Estimates for ideal, clean interfaces

## tetragonal Ba2ZrO4(110) covered by WC-type zirconium monotelluride (10-10)
ML-estimated r2SCAN+rVV10 results
remark: this method failed a lab check: work of separation
work of separation per unit area: 0.56 J m⁻²

## rhombohedral aluminum fluoride (10-14) covered by cubic BaNbO3(110)
ML-estimated r2SCAN+rVV10 results
remark: this method failed a lab check: work of separation
work of separation per unit area: 1.52 J m⁻²

## cubic strontium titanate (100) covered by hexagonal tantalum disulfide (0001)
ML-estimated r2SCAN+rVV10 results
remark: this method failed a lab check: work of separation
work of separation per unit area: 0.65 J m⁻²

## CrB-type nickel monoboride (110) covered by tantalum nitride (10-10) (P-62m)
ML-estimated r2SCAN+rVV10 results
work of separation per unit area: 4.19 J m⁻²

## cubic lithium chloride (100) covered by hexagonal sodium arsenide (0001)
ML-estimated r2SCAN+rVV10 results
work of separation per unit area: 0.3 J m⁻²

## orthorhombic Zr2Se(110) covered by hexagonal lanthanum(0001)
ML-estimated r2SCAN+rVV10 results
work of separation per unit area: 2.2 J m⁻²

## 6H silicon carbide (0001)B covered by rhombohedral thallium(I) oxide (0001)
ML-estimated r2SCAN+rVV10 results
work of separation per unit area: 1.2 J m⁻²

## L10 platinum manganese (101) covered by tetragonal manganese aluminum (001)
ML-estimated r2SCAN+rVV10 results
work of separation per unit area: 3.7 J m⁻²

## Pm-3m PdCu3(100) on Pnma PdGe(011)
ML-estimated r2SCAN+rVV10 results
work of separation per unit area: 2.66 J m⁻²

## Cmcm TaB(001) on Fm-3m LaBi(100)
ML-estimated r2SCAN+rVV10 results
work of separation per unit area: 1.73 J m⁻²

## Pmn21 AgCu2PS4(010) on Pnma BiCuS2(001)
ML-estimated r2SCAN+rVV10 results
work of separation per unit area: 0.74 J m⁻²

## cubic silver oxide (100) covered by cubic YPt3(100)
ML-estimated r2SCAN+rVV10 results
remark: this method failed a lab check: work of separation
work of separation per unit area: 3.19 J m⁻²

## cubic yttrium hexaboride (110) covered by hexagonal tantalum disulfide (0001)
ML-estimated r2SCAN+rVV10 results
work of separation per unit area: 1.69 J m⁻²

## B2 VTc(111) covered by CrB-type nickel monoboride (010)
ML-estimated r2SCAN+rVV10 results
work of separation per unit area: 4.4 J m⁻²

## cubic barium oxide (100) covered by trigonal erbium oxyselenide (01-11)
ML-estimated r2SCAN+rVV10 results
work of separation per unit area: 0.73 J m⁻²

## bcc molybdenum(110) covered by cubic lanthanum(100)
ML-estimated r2SCAN+rVV10 results
work of separation per unit area: 3.02 J m⁻²

## orthorhombic gadolinium aluminate (001) covered by antifluorite potassium sulfide (110)
ML-estimated r2SCAN+rVV10 results
work of separation per unit area: 0.78 J m⁻²

## I4/mcm TlInSe2(100) on Fd-3m Ge(111)
ML-estimated r2SCAN+rVV10 results
work of separation per unit area: 0.98 J m⁻²

## Tl(0001) on BaO-ended BaTiO3(001) (cubic perovskite structure)
ML-estimated r2SCAN+rVV10 results
remark: this method failed a lab check: a work of adhesion's change between two substrates
interface separation energy: 0.42 J m⁻²

## fcc lead(111) covered by hexagonal Ti2GaC(0001)
ML-estimated r2SCAN+rVV10 results
work of separation per unit area: 2.68 J m⁻²

## bcc niobium(110) covered by cubic iron rhodium (110)
ML-estimated r2SCAN+rVV10 results
work of separation per unit area: 4.15 J m⁻²

## film of beryllium(0001) on C-ended antiperovskite-type Ti3AlC(111)
ML-estimated r2SCAN+rVV10 results
remark: this method has passed no lab check, and failed one on pairs that react
interface separation energy: 3.87 J m⁻²

## P-3m1 Ta2C(01-11) on I-42d CuPN2(110)
ML-estimated r2SCAN+rVV10 results
remark: this method failed a lab check: work of separation
work of separation per unit area: 3.31 J m⁻²

## orthorhombic distrontium germanide (001) covered by hexagonal molybdenum monocarbide (11-20)
ML-estimated r2SCAN+rVV10 results
remark: this method failed a lab check: work of separation
work of separation per unit area: 1.99 J m⁻²